compound, space group, system, theory, result
Ca2MgSbAs, P21/m, temperature: 300 K, ML-r²SCAN+rVV10, lattice heat diffusivity 1.6 mm²/s
BeSb (100) surface, Pbca, from the bulk band edges, ML-HSE06, electron affinity 3.8 eV
Ga2Fe4CuGe6B2, Imma, -, ML-r2SCAN, magnetization M 0.00 Bohr magnetons per atom
Ba5CaO6 (10-1) surface, C2/m, -, ML-r2SCAN, azimuthally averaged tensile surface stress 1.4 N/m
TiIr5Al4, P4/mmm, -, ML-r2SCAN, second-order elastic constant C66 125 GPa
BaCaInBi4, Amm2, -, ML-r²SCAN+rVV10, "abs. cross section per particle volume (small sphere in water, 700–1350 nm) 4.8 μm²/μm³"
CsInTe2, I4/mcm, -, ML-r²SCAN+SOC, spin-splitting coefficient αVB 0.000 eV Å
Ca2ScV3O8, R-3, temperature: 300 K, ML-r²SCAN+U, volumetric heat capacity at constant volume 2.6 MJ/(m³ K)
CaDyMn6Ni13P7, P4/mmm, -, ML-r2SCAN, Fermi-level density of states 0.42 per eV per atom
Ag5BiF8, I-4, -, ML-r²SCAN shifted to the HSE06 gap, index of refraction at 589 nm for light polarized perpendicular to the c-axis 1.9
Al4SnO8, C2/m, temperature: 300 K, ML-r2SCAN, percentage contribution of four-phonon processes to the scattering of heat-carrying phonons 2.9
Au2RuPd8, C2/m, -, ML-r2SCAN, lowest bulk plasmon energy 13 eV